Within ML-r2SCAN meta-GGA, MnW5B18 (P3m1, trigonal) is found to have an E_coh (SOC) of 6.62 eV atom⁻¹.

Ga4O5 (R-3m, rhombohedral) was studied in ML-r2SCAN meta-GGA, where its largest phonon band gap equals 14 cm-1.